Estimates for ideal, clean interfaces

Within ML-predicted r2SCAN+rVV10, FeAl$_{3}$Si$_{2}$(001) [Pbcn] on a V$_{8}$N(100) [P4$_{2}$/mnm] substrate is found to have a work of separation W$_{sep}$ of 4.19 J/m2.

Within ML-predicted r2SCAN+rVV10, CuAl$_{2}$(110) [I4/mcm] on a ScRh$_{3}$(111) [Pm$\bar{3}$m] substrate is found to have a work of separation W$_{sep}$ of 4.34 J/m2.

Within ML-predicted r2SCAN+rVV10, CdCN$_{2}$(11$\bar{2}$0) [R$\bar{3}$m] on a K$_{2}$Te(110) [Fm$\bar{3}$m] substrate is found to have a work of separation W$_{sep}$ of 0.81 J/m2.

Within ML-predicted r2SCAN+rVV10, V(100) [Im$\bar{3}$m] on a ScSb(100) [Fm$\bar{3}$m] substrate is found to have a work of separation W$_{sep}$ of 3 J/m2.

Within ML-predicted r2SCAN+rVV10, SrCaSn(100) [Pnma] on a CaZn$_{2}$P$_{2}$(0001) [P$\bar{3}$m1] substrate is found to have a work of separation W$_{sep}$ of 1.07 J/m2.

Au(100) [Fm$\bar{3}$m] on a TaGe$_{2}$(10$\bar{1}$1) [P6$_{2}$22] substrate was studied in ML-predicted r2SCAN+rVV10, where its work of separation W$_{sep}$ equals 2.54 J/m2.

NiAl(110) [Pm$\bar{3}$m] on a Ce$_{2}$N$_{2}$Se(01$\bar{1}$1) [P$\bar{3}$m1] substrate was studied in ML-predicted r2SCAN+rVV10 (remark: this method failed a lab check: work of separation), where its work of separation W$_{sep}$ equals 1.58 J/m2.

YSi$_{2}$(10$\bar{1}$1) [P6/mmm] on a Ti$_{2}$GaC(0001) [P6$_{3}$/mmc] substrate was studied in ML-predicted r2SCAN+rVV10, where its work of separation W$_{sep}$ equals 3.58 J/m2.